Output of a DFT surrogate for materials that may not exist (not calculations):

Calculations on Mn3Pd (space group Cmcm, No. 63) with ML-r²SCAN yield an αs (opaque sample) of 44.9 %.
With ML-r²SCAN, we obtain for ZrCuPt2 (space group I4/mmm, No. 139) an αs (opaque sample) of 46.4 %.
Calculations on Er2Co21Si6 (space group Fm-3m, No. 225) with ML-r²SCAN yield an αs (opaque sample) of 39.6 %.
Calculations on Mg6Zr3MnGe3SbAu (space group Pm, No. 6) with ML-r²SCAN yield an αs (opaque sample) of 48.6 %.
With ML-r²SCAN, we obtain for Ir3PdGe4 (space group Pmc21, No. 26) an αs (opaque sample) of 51.1 %.
With ML-r²SCAN, we obtain for SrLa7 (space group Fm-3m, No. 225) an αs (opaque sample) of 28.9 %.
With ML-r²SCAN, we obtain for Rh3Cu (space group P63/mmc, No. 194) an αs (opaque sample) of 21.5 %.
With ML-r²SCAN, we obtain for Al5Zn2Ge5Rh2W2 (space group P21/m) an αs (opaque sample) of 49.6 %.
With ML-r²SCAN, we obtain for Rh2AuGa (space group P4/mmm) an αs (opaque sample) of 37.9 %.
Calculations on Mg5In6 (space group C2/m, No. 12) with ML-r²SCAN yield an αs (opaque sample) of 14.2 %.
Calculations on Zr3Pd12Ga (space group P4/mmm, No. 123) with ML-r²SCAN yield an αs (opaque sample) of 43.0 %.
With ML-r2SCAN+rVV10, we obtain for Sc2As (space group I4/mmm, No. 139) an αs (opaque sample) of 55.7 %.
With ML-r²SCAN, we obtain for Sm3B2Bi3 (space group P2/m, No. 10) an αs (opaque sample) of 48.3 %.
Calculations on Sr2AgAu3 (space group P4mm, No. 99) with ML-r²SCAN yield an αs (opaque sample) of 43.5 %.
With ML-r²SCAN, we obtain for HfAsSi (space group Cmcm, No. 63) an αs (opaque sample) of 47.4 %.
With ML-r²SCAN, we obtain for SrSb3S4 (space group Pmmm, No. 47) an αs (opaque sample) of 53.3 %.
With ML-r²SCAN, we obtain for Ba3LaRh8 (space group R3m, No. 160) an αs (opaque sample) of 38.0 %.
Calculations on Zr3TiTl4N2 (space group P-3m1, No. 164) with ML-r²SCAN yield an αs (opaque sample) of 37.2 %.
With ML-r²SCAN, we obtain for Al3Zr3TaN8 (space group R-3m, No. 166) an αs (opaque sample) of 60.7 %.
With ML-r²SCAN, we obtain for Mg5ScAl4Ga5Pd2 (space group C2/m, No. 12) an αs (opaque sample) of 31.7 %.
Calculations on LiHf3Ni5As6 (space group R3, No. 146) with ML-r²SCAN yield an αs (opaque sample) of 52.1 %.
Calculations on PdPtAg2 (space group R-3m, No. 166) with ML-r²SCAN yield an αs (opaque sample) of 31.7 %.
With ML-r²SCAN, we obtain for La2NiSi3 (space group P6/mmm, No. 191) an αs (opaque sample) of 51.9 %.
Calculations on La3MgAl2Ge2Ru5 (space group Immm, No. 71) with ML-r²SCAN yield an αs (opaque sample) of 44.6 %.